Surrogate-model predictions

With ML-r2SCAN+rVV10, we obtain for V₃B₄ (001) (Immm)/TbAs (100) (Fm-3m) a separation work of 2.99 J/m^2.